Estimated by a model fitted to DFT

o-HfO2 in Pca2_1, La substituting for Hf next to a Li interstitial defect | estimated DFT-HSE06 (remark: shallow levels aren't counted) | charge-state transition level (0/2−) referenced to the VBM: 5.52 eV